Estimates, from a fitted model

# ML-estimated volume per atom [Å³]; ML-estimated formation enthalpy [eV atom⁻¹]
S0.05U0.95O3 | 16.7, -3.16
UMoCo2 intermetallic (Pnma) | 14.8, -0.11
calcium uranium tungsten oxide (CaUW4O16) | 14.5, -2.52
uranium nickel boride (U5Ni19B6) | 12.0, -0.38
ThH6Br2O10 | 12.1, -1.01
rubidium uranium copper oxide (Rb2U2Cu2O17) | 17.3, -1.52
YbSn3Np | 26, -0.55
UMn3O14Se4 | 14.2, -1.70
Na2PuI6 | 41, -1.35